- Mo6NiGe in Pm-3: ML-r2SCAN stiffness coefficient c<sub>44</sub> 104.9 GPa